Output of a DFT surrogate for materials that may not exist:

Q: What does ML-DFT-r2SCAN give for CsGaPo2 [C2/c]?
A: The bulk modulus is 12.2 GPa.

Task: estimate the ML-DFT-r2SCAN result for La6Cu7V16 [Fm-3m].
Answer: bulk modulus 79 GPa

Q: What does ML-DFT (LDA) give for Zn2WO5 [P2_1/c]?
A: The bulk modulus is 117 GPa.

Task: estimate the ML-DFT-r2SCAN result for V4SiLa3 [P-6m2].
Answer: bulk modulus 58 GPa

Q: What does ML-DFT-r2SCAN give for Lu3Th2Co2Cu3 [Cmcm]?
A: The bulk modulus is 81 GPa.

Task: estimate the ML-DFT-r2SCAN result for RbNaTiF6 [P312].
Answer: bulk modulus 24.7 GPa

Task: estimate the ML-DFT-r2SCAN result for K2Sr4Si8O21 [P1].
Answer: bulk modulus 61 GPa

Task: estimate the ML-r²SCAN+rVV10 result for Sr4TaBTeP2O7 [P3].
Answer: bulk modulus 54 GPa

Q: What does ML-DFT-r2SCAN give for CrGa4Ge [C2/m]?
A: The bulk modulus is 66 GPa.

Q: What does ML-DFT-r2SCAN give for Sr2Pt2Al [Fdd2]?
A: The bulk modulus is 69 GPa.

Q: What does ML-r²SCAN+rVV10 give for AlHTe [Immm]?
A: The bulk modulus is 21.0 GPa.

Q: What does ML-DFT-r2SCAN give for LaPtCu [Cmcm]?
A: The bulk modulus is 97 GPa.